Estimates, from a fitted model

Columns: ML-estimated Poisson's ratio ν; ML-estimated Debye temperature [kelvins]; ML-estimated average atomic volume [Å³]; ML-estimated heat of formation [eV/at.]; ML-estimated total thermal conductivity [W/(m K)]
Zr0.97Ti0.03PN3: 0.28, 629, 11.06, -1.2, 8.7
copper zinc aluminum telluride (CuZnAlTe3): 0.30, 227, 27.4, -0.52, 3.30
Os0.1Re1.9O7: 0.27, 216, 15.11, -1.5, 3.75
Cu3H9C4O7: 0.32, 301, 9.82, -0.69, 1.84
Cu3Si0.04Sn0.96 (Cmcm): 0.32, 299, 14.06, -0.05, 74
yttrium calcium chromium oxide (Y0.96Ca0.04CrO3): 0.27, 604, 10.91, -3.2, 4.28
Ti-V compound TiV2: 0.38, 293, 15.28, -0.04, 16.1
Zr3AlSrN: 0.25, 325, 20.5, -0.8, 2.95